Machine-learning estimates, not calculations

Task: estimate the surrogate HSE result for C on O's site next to interstitial N in rutile TiO2 in P42/mnm (remark: shallow levels aren't counted).
Answer: ε(+3/+1) − E$_v$ 2.61 eV